A machine-learned model estimated all of the following values to approximate the stated functional; they are not calculations or measurements. Some random noise has been added.

ML-estimated r2SCAN segregation energy per dopant atom for the Mo3Ge/Ge(001) interface with the Au interstitial (remark: an idealized interface): about -2.5 eV.
Applied to ScSb on Si(001) with Sb on the Si sublattice at the interface (remark: an idealized interface), ML-estimated r2SCAN gives the interface segregation energy as -1.2 eV.
Method: ML-estimated r2SCAN; property: segregation energy (minimum dopant energy over interface sites minus its energy within the semiconductor); structure: the TiAl (L10)/Si(111) interface with an extra vanadium atom between lattice sites (remark: an idealized interface); value: about -2.1 eV.
Q: What is the ML-estimated r2SCAN interface segregation energy (lowest-energy interface site minus semiconductor bulk site) for a single Mn interstitial at the junction of V and SiGe(110) (remark: an idealized interface)? A: -2.93 eV.
Estimated relaxed adhesion energy (work per area to split the interface, minimized over which surface keeps the impurity) for the Ir(001)/rock salt-type LiF(110) interface after the addition of a sheet density of 6.0e14 O atoms per cm² (remark: this method failed a lab check: a work of adhesion's change between two substrates) (ML-estimated r2SCAN+rVV10): 1.1 J/m2.
If you need the association energy (energy released on pairing, with all species neutral) for monolayer MoSe2 containing a single P atom replacing Mo and an added Cr atom on top of the layer as nearest neighbours, ML-estimated HSE06 gives 4.00 eV.
Checked the ML-estimated r2SCAN impurity-modified work of separation for Mo(110) on TaN(001) (rock salt structure) with Cr at a coverage of 3/4 ML trapped beneath the film (remark: not checked against measurements) and got 3.89 J/m2.
The short answer is that the ML-estimated r2SCAN segregation energy (dopant energy at the best interface site minus that inside the semiconductor) for Hf3Si2 on Si(001) with a substitutional Ge atom at the interface (remark: an idealized interface) is about 0.0 eV.
For reference, the ML-estimated HSE06 neutral-pair binding energy (positive when the pair is more stable than its separate neutral parts) for the Mn-on-Zn substitution and an interstitial Cu atom in adjacent positions in the zinc-blende ZnTe lattice is 1.04 eV.
